| formula | symmetry | theory | permittivity at 633 nm (ε2) |
|---|---|---|---|
| Zr3ZnRhPdAl3 | P-6 | ML-DFT-r2SCAN | 25.4 |
| Ca2Zr2MgAs | P4mm | ML-r²SCAN+rVV10 | 14.4 |
| Sr2NiPd3Sn4 | P-4m2 | ML-DFT-r2SCAN | 10.4 |
| Y3NiF | P2_1/m | ML-DFT-r2SCAN | 13.8 |
| Sc2PtGa3 | P-6m2 | ML-DFT-r2SCAN | 22.1 |
| Co4TaGe | Pmc2_1 | ML-DFT-r2SCAN | 27.5 |
| Zr2CBi | P6_3/mmc | ML-DFT-r2SCAN | 16.5 |
| PrRu4B4 | P4_2/nmc | ML-DFT-r2SCAN | 27.8 |
| PaPt2In | Amm2 | ML-DFT-r2SCAN | 20.9 |
| Os13Si3 | Pm-3m | ML-DFT-r2SCAN | 32.2 |
| FeCoSn2 | P6/mmm | ML-DFT-r2SCAN | 19.5 |
| TiCd3In5CoCu3 | P1 | ML-DFT-r2SCAN | 30.5 |
| Au6RhZn5 | Immm | ML-DFT-r2SCAN | 16.0 |
| Ti7AlCo6Ir2 | Pmmm | ML-DFT-r2SCAN | 21.7 |
| CaY4Al5 | P4/mmm | ML-DFT-r2SCAN | 30.6 |
| Nb6Ga3Co4Ru3Au12 | F-43m | ML-DFT-r2SCAN | 30.7 |
| Nb3AuS | Cmcm | ML-DFT-r2SCAN | 26.0 |
| Y2SnAs | Cmcm | ML-r²SCAN+rVV10 | 11.1 |
| SrLaAg2GePt6 | Cmc21 | ML-DFT-r2SCAN | 20.5 |
| ScIrZn | P-62m | ML-DFT-r2SCAN | 20.9 |
| Ti2GaCuNi4P4 | P-3m1 | ML-r²SCAN+rVV10 | 19.2 |
| Nb2Pt3Pd | P6_3/mmc | ML-DFT-r2SCAN | 30.8 |
| La4BiSb2As | P2/m | ML-r²SCAN+rVV10 | 8.9 |
| Hf2Pt2In | P4/mbm | ML-DFT-r2SCAN | 20.6 |